Estimates, from a fitted model

Columns: ML-estimated band-gap energy [electron-volts]; ML-estimated room-temperature thermal conductivity [W/(m K)]; ML-estimated melting temperature [K]
AuP2 (gold phosphide): 1.04, 2.7, 1115
Bi2Ba3MnO8: 1.56, 1.0, 1462
Tl2Ga3CuSe6 (thallium gallium copper selenide): 1.63, 0.62, 982
Fe1.85Sr0.15Mo3O8 (iron strontium molybdenum oxide): 0.99, 4.9, 1560
LiFe2BiO5 (lithium iron bismuth oxide): 1.83, 3.3, 1356
Cd4Ta2O9 (cadmium tantalum oxide): 3.57, 3.1, 1790
Bi0.1Sb1.9Te3: 0.23, 1.2, 859
DyP2YO8: 8.03, 6.4, 1875
In0.94Al0.06Ag1.75Sb5.75Se11: 0.97, 0.54, 812
K2Sb8S3: 1.29, 1.0, 718
Ca2ReNiO6 (calcium rhenium nickel oxide): 0.58, 3.0, 1719
Rb2CoO2: 2.37, 1.5, 1099
Sm0.15Gd0.85CoO2.968 (samarium gadolinium cobalt oxide): 1.50, 4.0, 1996
Mg3Al2C3O12 (Ia-3d, cubic): 7.24, 4.1, 1450
Pb0.4Pd0.6O2 (lead palladium oxide): 1.18, 8, 1274
YAgIrSe4 (yttrium silver iridium selenide): 0.78, 1.2, 1418
K2Cr3CuSe6 (potassium chromium copper selenide): 0.92, 1.4, 1250
Cs1.95Rb0.05MgGe3Se8: 2.15, 0.56, 901
Bi12AsO20: 3.07, 1.0, 1133
LaTaHg3O7 (lanthanum tantalum mercury oxide): 2.80, 1.1, 1397
Hg3Te1.8Se0.2Cl2: 2.51, 0.30, 726
V0.85Rh0.15O2 (vanadium rhodium oxide): 0.91, 3.3, 1499
Sn0.3Ge0.7Se: 1.00, 0.8, 820
Ba0.08Ca1.92GeO4: 5.36, 3.8, 2072
Cs2Mg2S10Sc4Zn: 2.63, 1.4, 1630
Nd3GaS6 (neodymium gallium sulfide): 2.51, 1.4, 1640
Y2Mn2Ag2Bi2Se9: 0.93, 0.67, 1257
RbCe0.15In0.85Te2: 1.41, 0.48, 971
Na0.06Tl0.94InS2: 2.30, 0.79, 1022
LiTa0.01Nb0.99O3 (lithium tantalum niobium oxide): 3.90, 4.3, 1517
BeAs2Sn: 1.20, 11, 1218
LiGa0.94In0.06Te2 (I-42d): 2.10, 3.8, 946